Machine-learning estimates, not calculations

* Ba<sub>3</sub>P<sub>2</sub>O<sub>8</sub>(0001) covered by Al(111): estimated r²SCAN+rVV10 (remark: this method failed a lab check: work of separation) work of separation 0.3 J/m²
* Pm-3m YAg(110) on I41/amd TbVO4(110): estimated r²SCAN+rVV10 (remark: this method failed a lab check: work of separation) work of separation 1.9 J/m²
* PdS(100) covered by In(110): estimated r²SCAN+rVV10 (remark: this method failed a lab check: work of separation) work of separation 1.6 J/m²
* ZnGeP<sub>2</sub>(100) covered by rhombohedral LaAlO<sub>3</sub>(01-12): estimated r²SCAN+rVV10 work of separation 1.6 J/m²
* P63/mcm Hf5Al3N(0001) on F-43m InP(111)B: estimated r²SCAN+rVV10 (remark: this method failed a lab check: work of separation) work of separation 2.8 J/m²
* Zr<sub>2</sub>Si(101) covered by Pt(110): estimated r²SCAN+rVV10 work of separation 5.7 J/m²
* Pm(0001) covered by LaB<sub>6</sub>(111): estimated r²SCAN+rVV10 work of separation 2.4 J/m²
* Sc<sub>5</sub>Ge<sub>3</sub>(0001) covered by Ti<sub>2</sub>GaN(0001): estimated r²SCAN+rVV10 work of separation 3.6 J/m²
* t-HfO<sub>2</sub>(100) covered by PtCoO<sub>2</sub>(01-12): estimated r²SCAN+rVV10 (remark: this method failed a lab check: work of separation) work of separation 1.5 J/m²
* cubic SrZrO<sub>3</sub>(110) covered by cubic HfO<sub>2</sub>(110): estimated r²SCAN+rVV10 work of separation 1.8 J/m²
* NdSF(001) covered by YSe(100): estimated r²SCAN+rVV10 (remark: this method failed a lab check: work of separation) work of separation 1.5 J/m²
* YPtSb(100) covered by AuSn<sub>4</sub>(110): estimated r²SCAN+rVV10 (remark: this method failed a lab check: work of separation) work of separation 1.7 J/m²